{"formula": "CdZnGe₂P₄", "sg": "I4̄", "case": "point defect In_Cd", "xc": "ML-HSE06", "remark": "further charges may be stable", "donor level (+/0) above Ev [eV]": 1.83}
{"formula": "cesium thorium molybdenum oxide (Cs₄ThMo₄O₁₆)", "sg": "C2/c", "case": "point defect F_O", "xc": "ML-r²SCAN with HSE06 band edges", "remark": "further charges may be stable", "donor level (+/0) above Ev [eV]": 3.97}
{"formula": "Ba2ZnF6", "sg": "I4/mmm", "case": "Se on F's site", "xc": "ML-r²SCAN with HSE06 band edges", "remark": "further charges may be stable", "donor level (+/0) above Ev [eV]": 2.33}
{"formula": "ordered Sr₀.₅Ca₀.₅P", "sg": "P6̄2m", "case": "point defect Se_P", "xc": "ML-HSE06", "remark": "further charges may be stable", "donor level (+/0) above Ev [eV]": 0.21}
{"formula": "AlN", "sg": "P63mc", "case": "N vacancy", "xc": "ML-DD-RSH-CAM", "remark": "further charges may be stable", "donor level (+/0) above Ev [eV]": 4.97}
{"formula": "magnesium tin arsenide (MgSnAs₂)", "sg": "I4̄2d", "case": "point defect Cr_Sn", "xc": "ML-r²SCAN+rVV10 with HSE06 band edges", "remark": "further charges may be stable", "donor level (+/0) above Ev [eV]": 0.07}
{"formula": "Cu₂SiTe₃", "sg": "Fdd2", "case": "point defect Ge_Cu", "xc": "ML-r²SCAN+rVV10 with HSE06 band edges", "remark": "further charges may be stable", "donor level (+/0) above Ev [eV]": 0.54}
{"formula": "potassium palladium selenide (KPd₂Se₃)", "sg": "P3̄m1", "case": "point defect N_Se", "xc": "ML-r²SCAN with HSE06 band edges", "remark": "further charges may be stable", "donor level (+/0) above Ev [eV]": 0.20}
{"formula": "Bi2OSe2", "sg": "Cmc21", "case": "Bi on Se's site", "xc": "ML-r²SCAN with HSE06 band edges", "remark": "further charges may be stable", "donor level (+/0) above Ev [eV]": 0.65}
{"formula": "copper aluminum oxide (CuAl₃O₆)", "sg": "R3", "case": "point defect Oᵢ", "xc": "ML-HSE06", "remark": "further charges may be stable", "donor level (+/0) above Ev [eV]": 0.94}
{"formula": "lithium tantalum niobium oxide (Li₄TaNb₃O₁₂)", "sg": "R3", "case": "point defect I_O", "xc": "ML-HSE06", "remark": "further charges may be stable", "donor level (+/0) above Ev [eV]": 4.31}
{"formula": "C₂H₄N₄", "sg": "Cc", "case": "point defect W_C", "xc": "ML-r²SCAN with HSE06 band edges", "remark": "further charges may be stable", "donor level (+/0) above Ev [eV]": 2.76}
{"formula": "CuSCN", "sg": "P6₃mc", "case": "point defect O_N", "xc": "ML-HSE06", "remark": "further charges may be stable", "donor level (+/0) above Ev [eV]": 0.66}
{"formula": "In3AlN4", "sg": "Cm", "case": "Si on Al's site", "xc": "ML-r²SCAN with HSE06 band edges", "remark": "further charges may be stable", "donor level (+/0) above Ev [eV]": 1.39}
{"formula": "Li4TeO5", "sg": "P-1", "case": "O vacancy", "xc": "ML-r²SCAN with HSE06 band edges", "remark": "further charges may be stable", "donor level (+/0) above Ev [eV]": 2.31}
{"formula": "CaSi6N8", "sg": "Imm2", "case": "S on N's site", "xc": "ML-HSE06", "remark": "further charges may be stable", "donor level (+/0) above Ev [eV]": 3.78}
{"formula": "Na2S", "sg": "P42/m", "case": "P on S's site", "xc": "ML-HSE06", "remark": "further charges may be stable", "donor level (+/0) above Ev [eV]": 0.83}
{"formula": "tungsten molybdenum selenide (W₂MoSe₆)", "sg": "P6̄m2", "case": "point defect Hᵢ", "xc": "ML-r²SCAN+rVV10 with HSE06 band edges", "remark": "further charges may be stable", "donor level (+/0) above Ev [eV]": 1.15}
{"formula": "Ag2In2Te3S", "sg": "C2", "case": "interstitial H", "xc": "ML-HSE06", "remark": "further charges may be stable", "donor level (+/0) above Ev [eV]": 1.05}
{"formula": "lanthanum nitride (LaN)", "sg": "P6₃mc", "case": "point defect B_La", "xc": "ML-r2SCAN", "remark": "further charges may be stable", "donor level (+/0) above Ev [eV]": 0.40}
{"formula": "YPdBi intermetallic", "sg": "F4̄3m", "case": "point defect Te_Bi", "xc": "ML-r²SCAN with HSE06 band edges", "remark": "further charges may be stable", "donor level (+/0) above Ev [eV]": 0.21}
{"formula": "Sr3GaN3", "sg": "P63/m", "case": "La on Sr's site", "xc": "ML-HSE06", "remark": "further charges may be stable", "donor level (+/0) above Ev [eV]": 1.40}
{"formula": "MgTiIrAl intermetallic", "sg": "F4̄3m", "case": "point defect Ge_Al", "xc": "ML-r²SCAN with HSE06 band edges", "remark": "further charges may be stable", "donor level (+/0) above Ev [eV]": 1.44}
{"formula": "perite (PbBiO₂Cl)", "case": "point defect Cl_Bi", "xc": "ML-DD-RSH-CAM", "remark": "further charges may be stable", "donor level (+/0) above Ev [eV]": 1.21}